ML-HSE06 predicts that AgSeF6 (Fm-3m) has an estimated band-gap energy of 0.00 eV.
ML-HSE06 predicts that Na4U2Ag2Mo2O15 (P21) has an estimated band-gap energy of 3.18 eV.
ML-GW (G0W0@HSE06) gives Sr3Cu4As2WO15 (P1) an estimated band-gap energy of 4.05 eV.
ML-HSE06 gives BeAl2GeO6 (Pnma) an estimated band-gap energy of 6.33 eV.
ML-HSE06 gives H13OsC17ClO8 (P21/c) an estimated band-gap energy of 2.79 eV.
ML-HSE06 gives SnFeGe (P4/nmm) an estimated band-gap energy of 0.00 eV.
ML-HSE06 predicts that NaInGeSe4 (Pnma) has an estimated band-gap energy of 2.17 eV.
ML-HSE06 predicts that AgPu(WO4)2 (P-1) has an estimated band-gap energy of 2.37 eV.
ML-HSE06 gives Tl2V6Te9S3 (Pmmn) an estimated band-gap energy of 0.04 eV.
ML-HSE06 predicts that ScP3O9 (P212121) has an estimated band-gap energy of 7.25 eV.
ML-HSE06 predicts that TlGaSiTe3O13 (P-3) has an estimated band-gap energy of 3.37 eV.
ML-HSE06 predicts that Rb3Ag(PO4)2 (P-1) has an estimated band-gap energy of 2.14 eV.
ML-HSE06 predicts that Zn2Si5O12 (P212121) has an estimated band-gap energy of 6.02 eV.
ML-HSE06 gives Ag4AuRu3(SeO4)8 (C2/m) an estimated band-gap energy of 1.07 eV.
ML-DD-r²SCANH with spin-orbit coupling gives C19H16N2 (P-1) an estimated band-gap energy of 4.46 eV.
ML-HSE06 gives AgNiCoO4 (P-1) an estimated band-gap energy of 1.53 eV.
ML-HSEsol gives Yb8Mo16O55Zr (P1) an estimated band-gap energy of 0.41 eV.
ML-HSE06 gives AgRuVO6 (C2/c) an estimated band-gap energy of 0.97 eV.
ML-HSE06 gives NaTc2AgO6 (P21/m) an estimated band-gap energy of 0.03 eV.
ML-HSE06 predicts that YLu2ScB12C6 (P2221) has an estimated band-gap energy of 0.00 eV.
ML-HSE06+D3 gives Ga2SeTe (R3m) an estimated band-gap energy of 1.12 eV.
ML-HSE06 predicts that TlPd(IO3)3 (P-1) has an estimated band-gap energy of 3.34 eV.
ML-HSE06 gives Rb3LaV2O8 (P1) an estimated band-gap energy of 5.26 eV.
ML-HSE06 gives Ba5Nd4Sm6O20 (Pnma) (remark: 4f levels left out) an estimated band-gap energy of 4.80 eV.